Estimates, from a fitted model

# ML-estimated band gap E_g [electronvolts]; ML-estimated volume per atom [Å³]; ML-estimated Debye temperature [kelvin]; ML-estimated highest phonon frequency [THz]
SbAs₀.₉₅Bi₀.₀₅Se₃, 1.24 26 180 7.63
ZrNI0.18Cl0.82, 2.58 18.8 285 19.8
CsSn₀.₈Ge₀.₂Br₃, 1.88 38 135 4.50
Rb₂P₀.₅V₀.₅S₃F, 1.77 26 188 22.5
Na₂EuSnS₄, 2.29 24 239 9.85
Sr0.92Ba0.08CeO3, 3.88 15.8 401 17.8
BaYb₄Ti₄O₁₅, 3.56 11.9 492 23.6
La3ZnAl0.96Ga0.04S7, 3.06 23 291 14.0
Cu₂Cd₀.₈₁Mg₀.₁₉SnS₄, 1.39 21 274 11.1
Ba6Tb2Ti4O17, 3.76 15.2 413 23.8
Rb2Cl4PtI2, 1.74 31 136 8.91
CsH₃(SO₃)₂, 6.60 14.5 215 69.2
Mg0.94Co0.06GeSe3, 1.94 25 223 9.99
GdErO₃ [Pnma], 5.83 14.0 406 18.5
K0.95Ag0.05AlSiO4 [P63], 6.16 14.6 488 32.4
GaSb₀.₉₆Bi₀.₀₄, 0.57 29 264 6.78
Zr0.3Hf1.7N2O, 2.93 12.1 454 23.2
SrTe0.8O0.2, 3.10 32 197 7.33
Te₃Bi₄O₄, 0.30 22 173 11.9
PrBiSc₂O₆, 3.20 13.4 435 20.4
RbEuGeS₄, 1.74 26 198 12.7
Pr6La2Mo3Cl6O18, 3.00 16.0 327 24.9
SrSc₂O₄ [Fd3̄m], 5.41 12.8 583 19.9
La₃Ga₃CuNiSe₁₁, 1.20 24 228 8.80
Rb11Ce3ZrCl24, 3.23 35 169 8.23
Tl₂AsGaSe₄, 1.58 28 142 8.84
K₂CdS₁.₃₇W₀.₆₃O₆, 3.92 16.0 277 31.7
Ba2ScBiO6, 2.80 14.6 443 21.4
SrTa₂O₃(PO₄)₂, 4.05 13.8 420 37.4
TmBiSe₃, 0.60 27 188 5.65
K₂Tm₂B₂O₇, 5.65 13.7 378 38.6
RbZn₄(BiS₃)₃, 1.67 24 216 10.5